crystal  space group  case  functional  remark  result
orthorhombic SnTiSe3  Pnma  Bi-for-Ti substitution (BiTi)  an ML model of the study of a defect (r2SCAN, against HSE06's band edges)  further charges may be stable  ΔE_f of the defect at midgap under optimal growth conditions for its formation 0.8 eV
non-crystalline tin-germanium-selenium (27 at.% Sn, 28 at.% Ge and 45 at.% Se)  -  -  ML-r2SCAN with HSE06's shift  a learned potential made the glass; this method failed a lab check  predicted E_g (Tauc) 0.7 eV
amorphous Zr66B26Mg8 oxynitride with 17% N  -  -  ML-r2SCAN with HSE06's shift  a learned potential made the glass; this method failed a lab check  predicted E_g (Tauc) 4.0 eV
Al0.25Ga0.75As0.6875P0.3125/In0.3125Al0.5Ga0.1875P on GaAs(001)  -  -  ML-HSE06 with spin–orbit coupling  this method failed a lab check  ΔE_v (first layer relative to the second layer) 0.5 eV
rhombohedral Bi  R-3m  isolated Si solute atom  ML-r2SCAN+rVV10  -  solution energy relative to the elemental solute 1.2 eV
Ti3Co3BeAu2  P-62m  -  ML-PBEsol  -  predicted E_g 0.0 eV
PdP2O6(010) (Pmna) contacted by RhTe(10-10) (P63/mmc)  -  -  ML-r2SCAN+rVV10 with HSE06 band edges  this method failed a lab check  n-type SBH 1.7 eV
In0.1875Al0.125Ga0.6875As0.125P0.875/In0.1875Al0.8125As0.1875P0.8125 heterojunction, coherently strained to (001)-oriented GaAs  -  -  ML-HSE06 with spin–orbit coupling  this method failed a lab check  ΔE_v (first layer relative to the second layer) 0.4 eV
NaZn(OH)3  P42bc  -  ML-r²SCAN  -  electron effective mass 0.5 m_e
rhombohedral Sc7Si8O3  R-3m  -  ML-r²SCAN  -  G-modulus 76 GPa
film of CoAl(110) on BaO-terminated BaZrO3(001)  -  -  ML-r2SCAN+rVV10 with HSE06 band edges  -  n-type SBH 1.9 eV
cubic Ga2IrMn (110) surface  Fm-3m  -  ML-r²SCAN  -  work function φ 4.7 eV